# ML estimates (not first-principles results)

| formula | space group | functional | log moment slope with log volume |
|---|---|---|---|
| intermetallic Li2Al2CuBi6 | I4/mcm | ML-DFT-r2SCAN | 1.5 |